Estimates for ideal, clean interfaces

With surrogate r2SCAN+rVV10, we obtain for Fd-3m LiZn(110) on P-3m1 HfS2(0001) (remark: this method failed a lab check: work of separation) an interface separation energy of 0.89 J/m^2.

Calculations on the Mo₂B(101)/CuZn(110) interface with surrogate r2SCAN+rVV10 (remark: this method has passed no lab check, and failed one on pairs that react) yield a work of interfacial separation per unit area of 3.5 J/m^2.

Calculations on a film of orthorhombic SrSnO₃(001) on cubic Ge(100) with surrogate r2SCAN+rVV10 yield an interface separation energy of 1.69 J/m^2.

Calculations on Pm-3m LaZn(110) on P6/mmm ZrB2(10-11) with surrogate r2SCAN+rVV10 yield an interface separation energy of 2.75 J/m^2.

Calculations on Fm-3m TaC(100) on Pm-3m NbRh3(100) with surrogate r2SCAN+rVV10 yield an interface separation energy of 3.33 J/m^2.

With surrogate r2SCAN+rVV10, we obtain for the MoN-ended MoN(112̄0)/Ag(001) interface (remark: this method has passed no lab check, and failed one on pairs that react) a work of interfacial separation per unit area of 2.24 J/m^2.

With surrogate r2SCAN+rVV10, we obtain for P-421c Pd4S(110) on Fm-3m Ir(111) an interface separation energy of 4.04 J/m^2.

Calculations on Pm-3m YPd3(111) on Pnnm OsP2(010) with surrogate r2SCAN+rVV10 (remark: this method failed a lab check: work of separation) yield an interface separation energy of 3.17 J/m^2.